Machine-learning estimates, not calculations

Compound	Space group	System	Theory	Result
bixbyite Y2O3	-	Li on Y's site next to interstitial Y	ML-estimated HSE06	energy gain upon Li_Y(-1) + Y_i(+3) → Li_Y–Y_i(+2) 2.34 eV
w-AlN	-	As_N-Sn_Al complex	surrogate HSE06	fixed-charge binding energy for As_N(0) + Sn_Al(-1) → As_N–Sn_Al(-1) 0.69 eV
wurtzite ZnO	-	S on the O sublattice with a single Ge atom replacing Zn as its nearest neighbour	ML-estimated HSE06	pair binding energy (Ge_Zn(0) + S_O(0) → Ge_Zn–S_O(0)) 0.17 eV
wurtzite GaN	-	Be_i-Cr_i complex	ML-estimated HSE06	binding energy for all-neutral constituents 1.03 eV
bixbyite In2O3	Ia-3	H atom at an interstitial site beside Te at an O site	surrogate HSE06	charge-conserving binding energy for Te_O(+6) + H_i(+1) → Te_O–H_i(+7) -1.57 eV
α-Al2O3	R-3c	Fe on Al's site next to interstitial Mn	estimated HSE06	pair binding energy at total charge -2 1 eV
tetragonal rutile SnO2	-	carbon in place of one tin atom paired with gallium at a tin site	ML-HSE06	energy released by the reaction C_Sn(0) + Ga_Sn(0) → C_Sn–Ga_Sn(0) 0.9 eV
diamond-cubic Ge	Fd-3m	Zn occupying one Ge site immediately neighbouring substitutional As on the Ge site	ML-HSE06	binding energy with pair and constituents neutral 1.62 eV
monoclinic HfO2	P21/c	nearest-neighbor pair of a N_i interstitial and an As_O substitution	ML-estimated HSE06	E_B (neutral) 1.86 eV
zinc-blende SiGe	-	Be substituting for Si as a nearest neighbour of one Fe atom in place of a host Ge atom, an ordered alloy	ML-HSE06	binding energy for all-neutral constituents 1.28 eV
m-ZrO2	-	K on Zr's site next to Sc on Zr's site	estimated HSE06	binding energy when E_F lies at the host's own trapped hole's level 0.26 eV
β-Ga2O3	-	Al atom occupying a Ga site beside substitutional Ag on the Ga sublattice	ML-HSE06	binding energy when E_F lies at the host's own trapped hole's level 0.07 eV
quartz-type GeO2	-	C on Ge's site next to Se on O's site	ML-predicted HSE06	binding energy with pair and constituents neutral 0.99 eV
crystalline InGaZnO4, with Ga and Zn ordered in rows	-	Ga_In-Zr_In pair	ML-predicted HSE06	binding energy (positive if they attract) (Ga_In(0) + Zr_In(+1) → Ga_In–Zr_In(+1)) 0.03 eV
ceria (CeO2)	-	interstitial Be next to interstitial O	ML-HSE06	complex binding energy for total charge +2 0.28 eV
h-BN	P63/mmc	H_i interstitial beside interstitial copper	estimated HSE06	binding energy associated with Cu_i(+1) + H_i(0) → Cu_i–H_i(+1) 1.73 eV
3C-SiC	-	Be_Si-Cu_C pair	surrogate HSE06	pair binding energy (Be_Si(-2) + Cu_C(0) → Be_Si–Cu_C(-2)) 1.65 eV
zinc-blende GaP	-	first-neighbour pair formed by Mg occupying one Ga site and substitutional Y on the Ga site	estimated HSE06	binding energy for E_F pinned at mid-gap 0 eV
α-quartz SiO2	-	Lu_Si-C_i pair	surrogate HSE06	binding energy for Lu_Si(0) + C_i(+2) → Lu_Si–C_i(+2) 1.66 eV
HfZrO4	Pc	nearest-neighbor pair of interstitial H and Re at a Hf site, an ordered alloy	ML-HSE06	pair binding energy for a Fermi level at the conduction band's bottom -0.11 eV
c-Si	-	interstitial C next to interstitial Fe	ML-predicted HSE06	binding energy of the pair in charge state 0 1.5 eV
cuprite Cu2O	-	I on O's site next to Mg on Cu's site	ML-predicted HSE06	binding energy evaluated at the conduction band's bottom 0.48 eV
MgO	Fm-3m	Be at a site normally held by Mg as a nearest neighbour of Ti occupying one Mg site	ML-estimated HSE06	binding energy (positive if they attract) (Fermi level at the conduction band's bottom) 0.48 eV
beta-Si3N4	-	N monovacancy directly beside a single Ga atom replacing Si	ML-estimated HSE06	neutral-state association energy 4.08 eV